Machine-learning estimates, not calculations

When the Cl–Bi complex (Cl_Si–Bi_Si) in 4H-carborundum is calculated with estimated HSE06 hybrid DFT, the complex binding energy for Bi_Si^- + Cl_Si^0 → (Bi_Si-Cl_Si)^- (isolated defects minus complex) is 1.02 eV.

We ran estimated HSE06 hybrid DFT on C on O's site next to Cd on Hf's site in HfO2 [Pca21] and found that its complex binding energy for C_O^2- + Cd_Hf^2- → (C_O-Cd_Hf)^4- (isolated defects minus complex) is -0.63 eV.